These calculated values have been blurred a little, so none is exact

approximate DFT-HSE06 predicts that diffusion of the O_S-Va_S complex in zinc-blende ZnS (q = 0) has a 3D migration energy barrier E_m of 2.8 eV.
approximate DFT-HSE06 predicts that the Au-Se pair (Au_Si–Se_Si) in Si has a transition level ε(+1/0) measured from the VBM of 0.93 eV.
approximate DFT-HSE06 predicts that the Ga-Hf pair (Ga_Al–Hf_Al) in AlN has a pairing energy (positive if bound) for (Ga_Al-Hf_Al)[-1] formed from Ga_Al[0] + Hf_Al[-1] of 0.53 eV.
approximate DFT-HSE06 predicts that the Ga-Y pair (Ga_Zr–Y_Zr) in monoclinic ZrO2 (remark: the host may rearrange around Ga_Zr–Y_Zr(0)) has a transition level ε(0/-2) measured from the VBM of 1.55 eV.
approximate DFT-HSE06 predicts that Na migration by the interstitial mechanism in Al2O3 (R-3c) (corundum, charge +1) has an energy barrier for migration within the (0 0 1) plane of 2.61 eV.
approximate DFT-HSE06 predicts that the Te-Te pair (Te_As–Te_As) in GaAs has a pairing energy (positive if bound) for neutral defects of -0.29 eV.
approximate DFT-HSE06 predicts that a S-vacancy complex (S_Ge–Va_Ge) in Ge has a pairing energy (positive if bound) for (S_Ge-Va_Ge)[-2] formed from S_Ge[0] + Va_Ge[-2] of 2.18 eV.
approximate DFT-HSE06 predicts that the N-vacancy pair (N_O–Va_La) in rhombohedral AlLaO3 (No. 167) has a pairing energy (positive if bound) for (N_O-Va_La)[-3] formed from N_O[0] + Va_La[-3] of 0.61 eV.
approximate DFT-HSE06 predicts that Cd on Ga's site next to Mg on Ga's site in zinc-blende GaP (F-43m) has a pairing energy (positive if bound) for (Cd_Ga-Mg_Ga)[-1] formed from Cd_Ga[-1] + Mg_Ga[-1] + h⁺ of 0.04 eV.
approximate DFT-HSE06 predicts that the Mg-Y pair (Mg_Hf–Y_Hf) in ZrHfO4 (No. 7) (compositionally ordered alloy) (remark: Mg_Hf–Y_Hf can rearrange into a lower defect; the host may rearrange around Mg_Hf(+1); a lower state of Mg_Hf(+1) may be missing) has a pairing energy (positive if bound) for (Mg_Hf-Y_Hf)[0] formed from Mg_Hf[+1] + Y_Hf[-1] of 1.15 eV.
approximate DFT-HSE06 gives As on Si's site next to interstitial O in alpha-quartz SiO2 (P3221) a pairing energy (positive if bound) for (As_Si-O_i)[+1] formed from As_Si[+1] + O_i[0] of -0.13 eV.
approximate DFT-HSE06 predicts that the Cd-Li pair (Cd_Ga–Li_Ga) in GaN (remark: the host may rearrange around Cd_Ga–Li_Ga(0)) has a transition level ε(0/-2) measured down from the CBM of 1.86 eV.
approximate DFT-r2SCAN gives Be diffusing interstitially in bixbyite Sc2O3 (q = +2) a 3D migration energy barrier E_m of 1.76 eV.
approximate DFT-HSE06 predicts that the F-F pair (F_i–F_i) in CaF2 (No. 225) has a transition level ε(-1/-2) measured down from the CBM of 7.34 eV.
approximate DFT-HSE06 gives B diffusing interstitially in diamond-cubic C (q = +1) a 3D migration energy barrier E_m of 0.47 eV.
approximate DFT-HSE06 gives P on Te's site next to a vacancy of Te in ZnTe (F-43m) (remark: P_Te–v_Te can rearrange into a lower defect; v_Te can rearrange into a lower defect) a pairing energy (positive if bound) for (P_Te-Va_Te)[+1] formed from P_Te[-1] + Va_Te[+2] of 0.76 eV.